Rough figures, taken from calculations and perturbed at random

- GaAs, vacancy-assisted Ti on Ga sites (with V_Ga) carrying total charge -2, zinc-blende: approximate r2SCAN migration energy (in all three dimensions) 2.17 eV
- β-Si3N4, C_N-O_N pair: approximate HSE06 (remark: C_N–O_N(-2) has rearranged away from the named sites; the host may rearrange around C_N–O_N(-2); the host may rearrange around O_N(-3); some electrons of O_N(-3) may be the host's own) Fermi-level-dependent binding energy at the conduction band's bottom -1.03 eV